# Properties predicted by machine learning for possibly hypothetical materials (not simulated directly)

PtHf gate on Al2O3 | ML-DFT (r2SCAN) (remark: a learned potential made the glass; this method failed a lab check) | Φm,eff: 3.92 eV